Predictions of a model fitted to DFT for known or invented materials (not calculations):

Compound & Space group & System & Theory & Remark & Result \\
\hline
Y2MoO3(TeO3)3 & P-1 & (101) surface & ML-r2SCAN+rVV10 & - & surface energy σ 0.71 J m-2 \\
monoclinic Cd2ScPaO6 & C2/m & - & ML-DFT (LDA) & - & ε_s 26.3 \\
monoclinic SnGeAs2PdO10 & P21 & - & ML-hybrid DFT (HSE06) & - & predicted band gap E_g 2.67 eV \\
F-43m AlAs(100) on P-4m2 InGaAs2(100) [zincblende (110)] & - & - & ML-r2SCAN+rVV10 & this method failed a lab check & interface separation energy 1.34 J m-2 \\
amorphous 85Al2O3–15B2O3 (mol%) & - & - & ML-r2SCAN+rVV10 & a learned potential made the glass & formation energy -3.11 eV per atom \\
MoF3 & R-3c & (11-26) surface & ML-r2SCAN+U & - & surface energy σ 1.12 J m-2 \\
Bi2Re3O12 & P4/mmm & - & ML-DFT (r2SCAN) & - & incompressibility 136 GPa \\
In0.5Ga0.5As/AlAs0.5Sb0.5 on In0.25Al0.75Sb(001) & - & - & ML-HSE06 with spin–orbit coupling & this method failed a lab check & valence band lineup (In0.5Ga0.5As measured from AlAs0.5Sb0.5) 0.18 eV \\
triclinic Ge4TeO11 & P-1 & - & ML-hybrid DFT (HSE06) & - & E_form -1.40 eV per atom \\
triclinic Y2TaO5 & P-1 & neutral Y vacancy (VY), Y-rich & ML-DFT (r2SCAN) & - & E_form 3.11 eV \\
(100) monoclinic RhInSi surface & P21/m & - & ML-RPBE & - & E_ads of OH (RPBE) -0.07 eV \\
PbZr0.25Ti0.75O3/Ba0.5Sr0.5Zr0.75Sn0.25O3 on PbZr0.25Ti0.75O3(001) & - & - & an ML model of a dielectric-dependent hybrid with spin–orbit coupling & this method failed a lab check & conduction band lineup (Ba0.5Sr0.5Zr0.75Sn0.25O3 measured from PbZr0.25Ti0.75O3) 2.18 eV \\